Estimated by a model fitted to DFT

Calculations on tetragonal dizirconium silicide (001)/tetragonal silver aluminum telluride (101) with surrogate r2SCAN+rVV10 (remark: this method failed a lab check: work of separation) yield a work of separation of 2.2 J/m2.